Neural-network predictions:

Task: estimate the ML-r2SCAN+rVV10 result for BL VRuTe₄ (remark: this method failed a lab check).
Answer: separation energy per unit area 0.383 J/m2

Q: What does ML-HSE06 give for melt-quenched amorphous Si₃₃.₇Ta₃.₃O₃₇.₈N₂₅.₂ (remark: a learned potential made the glass)?
A: The predicted band gap including tail states is 3.43 eV.

Task: estimate the ML-r2SCAN result for hexagonal RbBaB₃O₆ (#182).
Answer: ε(0) 6.23

Q: What does ML-r2SCAN+rVV10 with HSE06 band edges give for F incorporated on the S sublattice (FS) in triclinic YLuMgGaS₅ (#2) (remark: further charges may be stable)?
A: The acceptor ionization energy (0/-1) is 1.70 eV.

Q: What does ML-r2SCAN give for orthorhombic Ga₂IrB₁₀ (#55)?
A: The predicted band gap is 0.00 eV.

Task: estimate the ML-r2SCAN result for rhombohedral NaBrO₃ (#167).
Answer: ε(0) 5.80

Task: estimate the ML-r2SCAN result for monoclinic Ag₄MgFe₂HfO₈ (#12).
Answer: compression modulus 134 GPa

Task: estimate the ML-HSE06 result for BaAl2O4 (Pmmn).
Answer: predicted band gap 5.64 eV

Q: What does ML-r2SCAN give for a neutral O vacancy in BaTiGe2O7 (C2) (O-rich)?
A: The defect formation enthalpy ΔHf is 3.16 eV.

Task: estimate the ML-HSE06 result for CoLuF6 (R-3).
Answer: electronic contribution to the dielectric constant 2.36

Q: What does ML-r2SCAN+rVV10 give for cubic ZnGeF₆ (#201)?
A: The enthalpy of formation is -2.68 eV atom⁻¹.

Task: estimate the ML-HSE06 result for Tm incorporated on the Zn sublattice (TmZn) in tetragonal ZnGa₂GeN₄ (#121) (remark: further charges may be stable; 4f levels left out).
Answer: (+1/0) level relative to the valence band maximum 3.04 eV

Q: What does ML-r2SCAN+rVV10 give for orthorhombic SrBi₂Ta₂O₉(100) grown on tetragonal BaZrN₂(001) (remark: this method failed a lab check)?
A: The work of separation per unit area is 1.40 J/m2.

Q: What does ML-r2SCAN+rVV10 give for triclinic C₈H₁₈Cl₃O₅Pr (#2)?
A: The electron effective mass m* is 6.7 m_e.

Task: estimate the ML-r2SCAN+rVV10 with HSE06 band edges result for N incorporated on the O sublattice (NO) in orthorhombic GeO (#29) (remark: further charges may be stable).
Answer: acceptor ionization energy (0/-1) 0.43 eV

Q: What does ML-r2SCAN give for monoclinic Sn₅Se₇(001) (#12)?
A: The WF is 5.01 eV.

Task: estimate the ML-r2SCAN+rVV10 with HSE06 band edges result for cubic SrTiO₃(100)/trigonal SrMg₂As₂(0001).
Answer: band offset VBM(film) − VBM(substrate) -2.91 eV

Task: estimate the ML model of a dielectric-dependent hybrid+SOC result for SrSnO3/KTaO3 on BiSc0.75In0.25O3(001) (remark: this method failed a lab check).
Answer: band offset VBM(first layer) − VBM(second layer) -0.51 eV

Q: What does ML-PBEsol give for a neutral Ca vacancy in DyAg2Ca (Fm-3m) (Ca-rich)?
A: The defect formation enthalpy ΔHf is 1.87 eV.

Task: estimate the ML model of the study of adsorption in HSE06+D4 (starting from r2SCAN's structures) result for cubic Zr₆CrGa(111) (#200).
Answer: adsorption energy ΔE_H calculated with HSE06+D4 -1.28 eV

Q: What does ML-r2SCAN+rVV10 give for orthorhombic K₄NaVWO₄F₈ (#25)?
A: The enthalpy of formation is -2.95 eV atom⁻¹.

Task: estimate the ML-r2SCAN+rVV10 with HSE06 band edges result for P2/c GdTaO4(010) on Fm-3m Cd2Ge(110) (remark: 4f levels left out).
Answer: band offset VBM(film) − VBM(substrate) -4.09 eV

Q: What does ML-r2SCAN give for monoclinic CaCs₂CuF₆ (#14)?
A: The mh* is 25.3 m_e.

Task: estimate the ML-r2SCAN result for rhombohedral CaTa₂N₂ (#166).
Answer: compression modulus 218 GPa

Q: What does ML-r2SCAN give for triclinic Rb₃TlGeO₄ (#2) (remark: without LO-TO splitting)?
A: The ω_max(Γ) is 733 cm⁻¹.

Task: estimate the ML-r2SCAN with hybrid band edges result for Ge with an AlO₁.₀₉N₀.₂₇ overlayer (remark: a learned potential made the glass; this method failed a lab check).
Answer: electron injection barrier 2.39 eV

Q: What does ML-r2SCAN give for cubic Gd₃Ni₆Ga₂ (#229)?
A: The plasma frequency is 2.11 eV.

Q: What does ML-r2SCAN+rVV10 with HSE06 band edges give for 1T-PdTe₂(0001) on cubic NaF(100) (remark: this method failed a lab check)?
A: The electron injection barrier is 4.93 eV.

Task: estimate the ML-r2SCAN result for the Ag_Zn + Zn_Ag antisite pair in tetragonal AgZn₂GaSe₄ (#121) (charge: 0).
Answer: energy cost of swapping two nearby atoms 0.31 eV

Task: estimate the ML-HSE06 result for trigonal Li₇YZr₂N₆ (#162).
Answer: predicted band gap 2.74 eV

Q: What does ML-r2SCAN+rVV10 give for BL TiTaS₄ (remark: this method failed a lab check)?
A: The separation energy per unit area is 0.339 J/m2.

Q: What does ML-r2SCAN give for monoclinic Nb₂LaSi₂(201̄) (#12)?
A: The surface formation energy is 1.40 J/m2.